Formula & Symmetry & Theory & Result \\
\hline
LaPd9Zn3 & C2/m & ML-r2SCAN meta-GGA & mean linear thermal expansion at 300 K 13.1 ppm/K \\
Fe3C & Pnma & ML-r2SCAN meta-GGA & mean linear thermal expansion at 300 K 10.5 ppm/K \\
Pt5ScIn4 & Pmm2 & ML-r2SCAN, quasi-harmonic to first order & mean linear thermal expansion at 300 K by r2SCAN 11.7 10⁻⁶/K \\
La3NdCrFe11 & Amm2 & ML-r2SCAN, quasi-harmonic to first order & mean linear thermal expansion at 300 K by r2SCAN 12.1 10⁻⁶/K \\
In6TeO12 & R-3 & ML-r2SCAN+rVV10 & mean linear thermal expansion at 300 K 6.7 ppm/K \\
Ta5Zn3 & I4/m & ML-r2SCAN meta-GGA & mean linear thermal expansion at 300 K 7.7 ppm/K \\
ZrO & P-62m & ML-r2SCAN+U & mean linear thermal expansion at 300 K 6.7 ppm/K \\
CsTlVGaFe2 & P1 & ML-r2SCAN, quasi-harmonic to first order & mean linear thermal expansion at 300 K by r2SCAN 20.6 10⁻⁶/K \\
VFeZn & I4mm & ML-r2SCAN, quasi-harmonic to first order & mean linear thermal expansion at 300 K by r2SCAN 12.2 10⁻⁶/K \\
Co3Ir & Amm2 & ML-r2SCAN meta-GGA & mean linear thermal expansion at 300 K 10.8 ppm/K \\
magnesium titanate & R3c & ML-r2SCAN meta-GGA & mean linear thermal expansion at 300 K 7.9 ppm/K \\
MnGeS4 & Pmn2_1 & ML-r2SCAN, quasi-harmonic to first order & mean linear thermal expansion at 300 K by r2SCAN 11.7 10⁻⁶/K \\
ordered Cu21Si0.5Ge3.5Ni6Sb5 & P-6m2 & ML-r2SCAN, quasi-harmonic to first order & mean linear thermal expansion at 300 K by r2SCAN 16.7 10⁻⁶/K \\
lanthanum niobate & I4_1/amd & ML-r2SCAN meta-GGA & mean linear thermal expansion at 300 K 2.8 ppm/K \\
Bi4GeSe7 & P-3m1 & ML-r2SCAN+rVV10 & mean linear thermal expansion at 300 K 16.0 ppm/K \\
GaZr3Te3 & P2_1/m & ML-r2SCAN meta-GGA & mean linear thermal expansion at 300 K 11.9 ppm/K \\